| formula | space group | theory | remark | result |
|---|---|---|---|---|
| Sn$_2$PtNiTa$_2$ | I$\bar{4}$2d, tetragonal | ML-r²SCAN | - | thin-film piezo coefficient e31f (max.) 0.6 C m⁻² |
| CrSrP$_2$ | R$\bar{3}$m, rhombohedral | ML-r²SCAN | - | ρ 4.0 g/cm3 |
| Ir$_2$Au$_2$LaCa | Pmmm, orthorhombic | ML-r²SCAN | probably metallic, and in good metals electrons carry most of the heat | minimum lattice thermal conductivity κ$_{min}$ 0.53 W m-1 K-1 |
| VBeLiO$_4$ | I$\bar{4}$, tetragonal | ML-r2SCAN+U | - | predicted minimum direct band gap 4.1 eV |
| Nb2V3Ni | P63/mmc | ML-r²SCAN | - | average volume per atom 14 Å³ per atom |
| Sn$_4$ZnIr$_3$Sr$_2$ | P$\bar{4}$m2, tetragonal | ML-r²SCAN | - | ω$_p$,max 4.6 eV |
| Ca2Ti2Sn3 | C2/m | ML-r²SCAN | - | binding energy per atom relative to free atoms (SOC included) 3.8 eV/atom |
| PuMnBi$_2$O$_6$ | R$\bar{3}$, rhombohedral | ML-r2SCAN+U shifted to the HSE06 gap | - | direct absorption edge (α = 1 μm⁻¹) 2.2 eV |